Estimated by a model fitted to DFT

cubic Mg2Ge(111) with a cubic GaSb(111)A overlayer; surrogate r²SCAN+rVV10; work of separation 0.99 J m⁻²
hexagonal SrAgP(10-10) with a cubic GeTe(100) overlayer; surrogate r²SCAN+rVV10; work of separation 0.69 J m⁻²
tetragonal BaCu2O2(001) with a cubic CrN(100) overlayer; surrogate r²SCAN+rVV10; work of separation 1.37 J m⁻²
chalcopyrite AgGaTe2(101) with an orthorhombic Co2Si(101) overlayer; surrogate r²SCAN+rVV10 (remark: this method failed a lab check: work of separation); work of separation 1.9 J m⁻²
cubic TiIr3(100) with an α-Po(100) overlayer; surrogate r²SCAN+rVV10; work of separation 2.57 J m⁻²
R-3m Bi(0001) on R-3c Al2O3(01-12); surrogate r²SCAN+rVV10 (remark: this method failed a lab check: work of separation); work of separation 0.39 J m⁻²
cubic YZn(110) with a cubic CoAl(110) overlayer; surrogate r²SCAN+rVV10; work of separation 3.06 J m⁻²
Ti(0001) on TaB(101); surrogate r²SCAN+rVV10 (remark: this method has passed no lab check, and failed one on pairs that react); work of separation 4.93 J m⁻²
B2 HoMg(100) with an orthorhombic CaAg(010) overlayer; surrogate r²SCAN+rVV10; work of separation 1.35 J m⁻²
β′-NbRu(110) with a cubic HfRu(111) overlayer; surrogate r²SCAN+rVV10; work of separation 4.66 J m⁻²
Pm-3m AuZn(100) on P6422 TaSi2(0001); surrogate r²SCAN+rVV10; work of separation 2.67 J m⁻²
anti-ThCr2Si2-type Gd2BiO2(001) with a bcc Li(110) overlayer; surrogate r²SCAN+rVV10; work of separation 1.89 J m⁻²